Estimates from a network trained on simulations for possibly hypothetical materials (not first-principles results):

Interstitial S in HgMgS2 in Pmn21 was studied in ML-HSE06 hybrid DFT (remark: further charges may be stable), where its transition level ε(+/0) measured from the VBM equals 0.59 eV.
Within ML-r2SCAN meta-GGA, the Cu3Ta–a-ZrO2 interface (remark: a learned potential made the glass; this method failed a lab check) is found to have an EWF of 4.01 eV.
non-crystalline Ga0.51In0.49Ox was studied in ML-r2SCAN+rVV10 (remark: a learned potential made the glass), where its density ρ equals 6.12 g/cc.
Within ML-HSE06 hybrid DFT, the (10-2) facet of Zr2SiO6 in P-1 (from the bulk band edges) is found to have an ionisation energy of 8.32 eV.
The (20-1) facet of Na2Ga2Bi6Te7S12 in C2 was studied in ML-r2SCAN meta-GGA, where its E_surf equals 0.22 J/m².
Within ML-r2SCAN meta-GGA, La2Si2O7 in Pnma is found to have an electronic contribution to the dielectric constant from r2SCAN of 3.28.
Within ML-r2SCAN meta-GGA, Ca3Au2O4 in C2/m is found to have an isotopically pure average lattice thermal conductivity at 300 K (r2SCAN, BTE) of 5.9 W m-1 K-1.
amorphous Sb16As19Te61S4 was studied in an ML model of a learned potential, where its density ρ equals 5.68 g/cc.